Compound  Method  Remark  p-type SBH [eV]
tetragonal Sn(110)/antifluorite K₂Te(111)  ML-r²SCAN+rVV10 with HSE06 band edges  this method failed a lab check  1.35
fcc Ag(100)/orthorhombic Sr₂Ge(001)  ML-r²SCAN+rVV10 with HSE06 band edges  this method failed a lab check  0.29
CsCl-type NdHg(100)/monoclinic Ta₂O₅(100)  ML-r²SCAN+rVV10 with HSE06 band edges  this method failed a lab check; 4f levels left out  4.44
hexagonal C(0001)/chalcopyrite AgInTe₂(001)  ML-r²SCAN+rVV10 with HSE06 band edges  this method failed a lab check  0.81
fcc Al(100)/half-Heusler HoNiSb(100)  ML-r²SCAN+rVV10 with HSE06 band edges  this method failed a lab check; 4f levels left out  0.28
hexagonal WN(101̄0)/PbFCl-type LaSF(001)  ML-r²SCAN+rVV10 with HSE06 band edges  this method failed a lab check  2.19
Pm-3m VRh3(110) on I41/amd TbVO4(100)  ML-r²SCAN+rVV10 with HSE06 band edges  this method failed a lab check; 4f levels left out  3.93
hexagonal La(0001)/cubic PbSe(111)  ML-r²SCAN+rVV10 with HSE06 band edges  this method failed a lab check  0.70
P63/mmc PtSn(10-11) on P63mc AlN(10-10), fit 2  ML-r²SCAN+rVV10 with HSE06 band edges  this method failed a lab check  2.46
fcc Ag(100)/hexagonal MnTe(112̄0)  ML-r²SCAN+rVV10 with HSE06 band edges  this method failed a lab check  0.44
tetragonal Y₂BiO₂(103)/hexagonal MoS₂(0001)  ML-r²SCAN+rVV10 with HSE06 band edges  this method failed a lab check  1.06
cubic ZrRu(100)/cubic Rb₂TeCl₆(111)  ML-r²SCAN+rVV10 with HSE06 band edges  this method failed a lab check  2.48